A fitted model's guesses.

Zr₃V₂Zn₄SnAu [Immm] by ML-r²SCAN → shear modulus 64 GPa
Sr₂CrSbO₆ [C222₁] by ML-r2SCAN+U → shear modulus 92 GPa
GeB₂O₄ [Ama2] by ML-r²SCAN → shear modulus 105 GPa
Y₂Zr₂CN₃ [R3̄m] by ML-r²SCAN → shear modulus 154 GPa
Ac8Te3C4S [P4/mmm] by ML-r2SCAN+rVV10 → shear modulus 38 GPa
Sc₂ZrRu₉ [P312] by ML-r²SCAN → shear modulus 73 GPa
NbAu3Zn2 [P4/mmm] by ML-r²SCAN → shear modulus 39 GPa
ZrTa2C3 [P63/mmc] by ML-r²SCAN → shear modulus 204 GPa